Surrogate-model predictions

According to ML-predicted r2SCAN+rVV10, an Y2C3(110)/LiI(110) stack (remark: this method failed a lab check: work of separation) has a W_sep of 0.83 J m⁻².

According to ML-predicted r2SCAN+rVV10, a Ta2C(0001)/Zr(10-10) stack has a W_sep of 4.82 J m⁻².

According to ML-predicted r2SCAN+rVV10, the CuPd(110)/HfSi(111) interface (remark: this method has passed no lab check, and failed one on pairs that react) has a W_sep of 3.58 J m⁻².

At the ML-predicted r2SCAN+rVV10 level, a Nb(110)/Ca3PN(110) stack (remark: this method failed a lab check: work of separation) shows a W_sep of 1.49 J m⁻².

According to ML-predicted r2SCAN+rVV10, a Li(110)/Pd2Si(10-10) stack has a W_sep of 2.38 J m⁻².

At the ML-predicted r2SCAN+rVV10 level, a Nb3Si2(110)/Gd2BiO2(101) stack shows a W_sep of 2.31 J m⁻².

At the ML-predicted r2SCAN+rVV10 level, a Zr3Te(110)/InGaP2(112) [zincblende (110)] stack (remark: this method failed a lab check: work of separation) shows a W_sep of 3.53 J m⁻².

According to ML-predicted r2SCAN+rVV10, a BaPd(010)/BaCO3(100) stack (remark: this method failed a lab check: work of separation) has a W_sep of 0.55 J m⁻².

At the ML-predicted r2SCAN+rVV10 level, a HfH2(101)/Cu6Sn5(001) stack shows a W_sep of 1.92 J m⁻².

According to ML-predicted r2SCAN+rVV10, a V3S(110)/CoSn2(110) stack has a W_sep of 2.19 J m⁻².

At the ML-predicted r2SCAN+rVV10 level, an Au(100)/V5Si3(101) stack shows a W_sep of 3.35 J m⁻².

According to ML-predicted r2SCAN+rVV10, an Y2C(10-14)/WSi2(001) stack has a W_sep of 3.24 J m⁻².

At the ML-predicted r2SCAN+rVV10 level, a Nb3Si2(110)/CoGa(110) stack shows a W_sep of 3.78 J m⁻².

According to ML-predicted r2SCAN+rVV10, a FePt(100)/Ru(10-11) stack has a W_sep of 4.97 J m⁻².

At the ML-predicted r2SCAN+rVV10 level, a Co2MnSi(110)/MgAg(100) stack shows a W_sep of 2.5 J m⁻².

According to ML-predicted r2SCAN+rVV10, the TiN(001)/MoC(10−11) interface (remark: this method has passed no lab check, and failed one on pairs that react) has a W_sep of 2.37 J m⁻².

According to ML-predicted r2SCAN+rVV10, Cmcm NiB(010) on P-6m2 InSe(0001) (remark: this method failed a lab check: work of separation) has a W_sep of 0.43 J m⁻².

At the ML-predicted r2SCAN+rVV10 level, a TiGa3(112)/Ta2C(10-10) stack shows a W_sep of 4.3 J m⁻².

According to ML-predicted r2SCAN+rVV10, a NbIr3(100)/Y2BiO2(101) stack has a W_sep of 2.25 J m⁻².

At the ML-predicted r2SCAN+rVV10 level, a BaPdS2(110)/BaF2(110) stack shows a W_sep of 0.6 J m⁻².

At the ML-predicted r2SCAN+rVV10 level, P6/mmm ThNi2(0001) on P63/mmc Ta2GaC(0001) shows a W_sep of 5.21 J m⁻².

According to ML-predicted r2SCAN+rVV10, a CuAu(001)/YPt3(100) stack has a W_sep of 4.74 J m⁻².

At the ML-predicted r2SCAN+rVV10 level, a TiGa3(001)/ThIr5(10-10) stack shows a W_sep of 4.33 J m⁻².

According to ML-predicted r2SCAN+rVV10, a cubic CdSe(100)/NaBr(100) stack has a W_sep of 0.44 J m⁻².

According to ML-predicted r2SCAN+rVV10, a Pd3Sn(100)/TiAlN2(001) [rock salt (100)] stack has a W_sep of 3.29 J m⁻².

At the ML-predicted r2SCAN+rVV10 level, a Sc3InN(100)/NaCl(100) stack (remark: this method failed a lab check: work of separation) shows a W_sep of 0.42 J m⁻².

According to ML-predicted r2SCAN+rVV10, a MgSiAs2(110)/AgAuF4(110) stack has a W_sep of 1.18 J m⁻².

At the ML-predicted r2SCAN+rVV10 level, Pm-3m ScPt(110) on Pnma BeAl2O4(100) (remark: this method failed a lab check: work of separation) shows a W_sep of 2.71 J m⁻².

According to ML-predicted r2SCAN+rVV10, an Ir4Si5(001)/WC(10-11) stack has a W_sep of 4.23 J m⁻².

According to ML-predicted r2SCAN+rVV10, Pm-3m FeCo(110) on Im-3m Ta(100) has a W_sep of 4.28 J m⁻².

At the ML-predicted r2SCAN+rVV10 level, a NiCl2(0001)/Ba4Ta2O9(10-10) stack shows a W_sep of 0.25 J m⁻².

According to ML-predicted r2SCAN+rVV10, Fm-3m Co(100) on Pm-3m VIr3(100) has a W_sep of 5.38 J m⁻².